These calculated values have been blurred a little, so none is exact.

With approximate r2SCAN, the highest transition-state energy among solute hops for the boron–vacancy pair moving on the carbon sublattice in rock-salt TaC (Fm-3m) is 4.4 eV.
Checked the approximate r2SCAN highest transition-state energy among solute hops for the nitrogen–vacancy pair moving on the silicon sublattice in 4H-SiC (P6_3mc, q = +1) (remark: In r2SCAN a form with the empty site further from the guest, or the host further rearranged, lies up to 0.9 eV below the lowest compact form; In r2SCAN the search met a form with two or more host atoms on other elements' sites, 7.3 eV under the path's top; The program warned of excitonic_instability at the lowest form or on the highest hop, so an electronic state may not be the lowest; At the highest saddle the closed shell isn't the lowest electronic state) and got about 6.4 eV.
The predicted highest transition-state energy among solute hops for Be migration by the vacancy mechanism in ZnS (F-43m, zinc-blende, on Zn's site, paired with a vacancy of Zn, charge -2), using approximate HSE06, is about 2.0 eV.
In the approximate r2SCAN description of Sn migration by the vacancy mechanism in TiSi2 (Fddd, C54, on Ti's site, paired with a vacancy of Ti), the highest transition-state energy among solute hops is 1.10 eV.
We report the approximate r2SCAN highest transition-state energy among solute hops for Cu migration by the vacancy mechanism in Ti (P63/mmc, hcp, on Ti's site, paired with a vacancy of Ti) as 0.79 eV.
Modelling Al migration by the vacancy mechanism in ZnS (F-43m, zinc-blende, on Zn's site, paired with a vacancy of Zn, charge -1) with approximate HSE06, one finds that the highest transition-state energy among solute hops is 1.75 eV.
The predicted highest transition-state energy among solute hops for the carbon–vacancy pair moving on the oxygen sublattice in β-Ga2O3 (C2/m, q = 0), using approximate HSE06, is 2.1 eV.
Q: What is the approximate r2SCAN highest transition-state energy among solute hops for Mo migration by the vacancy mechanism in TaC (Fm-3m, rock-salt, on Ta's site, paired with a vacancy of Ta) (remark: The lowest form has the vacancy as far from the guest as the definition allows, so they may repel, and be kept together only by the definition)? A: about 4.55 eV.
Estimated highest transition-state energy among solute hops for the gallium–vacancy pair moving on the ruthenium sublattice in hcp Ru (P6_3/mmc) (approximate r2SCAN): about 0.97 eV.
In approximate r2SCAN, the highest transition-state energy among solute hops associated with Nb migration by the vacancy mechanism in TiC (Fm-3m, rock-salt, on Ti's site, paired with a vacancy of Ti) (remark: The search reached its limit of time before it had tried every likely hop, so a lower path is likelier than usual; The C atoms round a vacancy of Ti can bond to each other in many ways, of which a search meets only some) is about 6.84 eV.
What does approximate r2SCAN give for the highest transition-state energy among solute hops of the tungsten–vacancy pair moving on the titanium sublattice in rock-salt TiC (Fm-3m) (remark: The C atoms round a vacancy of Ti can bond to each other in many ways, of which a search meets only some)? about 6.39 eV.
As for the zinc–vacancy pair moving on the scandium sublattice in bixbyite Sc2O3 (Ia-3, q = -4) (remark: The guest and the vacancy have formal charges of one sign, so they may repel, and be kept together only by the definition), the highest transition-state energy among solute hops with approximate r2SCAN comes out at 2.0 eV.
The value we adopt for the approximate r2SCAN highest transition-state energy among solute hops of the silver–vacancy pair moving on the cobalt sublattice in fluorite-type CoSi2 (Fm-3m) is 2.26 eV.
Within approximate r2SCAN, the highest transition-state energy among solute hops for the indium–vacancy pair moving on the tungsten sublattice in bcc W (Im-3m) comes to 0.52 eV.
When O migration by the vacancy mechanism in YF3 (Pnma, orthorhombic, on F's site, paired with a vacancy of F, charge 0) is treated with approximate HSE06, the highest transition-state energy among solute hops is 0.8 eV.
The highest transition-state energy among solute hops that approximate HSE06 assigns to the boron–vacancy pair moving on the aluminum sublattice in zinc-blende AlAs (F-43m, q = -3) (remark: The lowest form's or the saddle's largest moves, in the smaller cell and then in HSE06, add up to over 0.8 Å, so HSE06's value is less sure) is about 2.74 eV.
The highest transition-state energy among solute hops that approximate r2SCAN assigns to the nitrogen–vacancy pair moving on the oxygen sublattice in corundum Al2O3 (R-3c, q = -1) (remark: At the highest saddle the closed shell isn't the lowest electronic state) is 5.00 eV.
